Approximate values from a learned model for known or invented materials.

ML-r2SCAN+rVV10 run on magnesium-tellurium-sulfur glass (62 at.% Mg, 18 at.% Te and 20 at.% S) (remark: a learned potential made the glass) finished: E-modulus = 47.0 GPa
ML-r2SCAN+rVV10 run on molybdenum-hydrogen glass (73 at.% Mo and 27 at.% H, density 1.988 g/cm³) (remark: a learned potential made the glass) finished: E-modulus = 173 GPa